Rough figures, taken from calculations and perturbed at random

α-quartz GeO₂, F–vacancy pair moving on the O sublattice, +3 charge state; approximate DFT (r2SCAN) (remark: The guest and the vacancy have formal charges of one sign, so they may repel, and be kept together only by the definition; In r2SCAN a form with the empty site further from the guest, or the host further rearranged, lies up to 0.2 eV below the lowest compact form); migration barrier (along [0 0 1]): 2.48 eV